Task: estimate the ML-r2SCAN+rVV10 and r2SCAN result for orthorhombic C7H8IN (space group P212121, no. 19).
Answer: total infrared intensity 1908 km/mol

Q: What does ML-DFT (r2SCAN) give for Li3AlF6 (space group Pna21)?
A: The total infrared intensity is 3068 km/mol.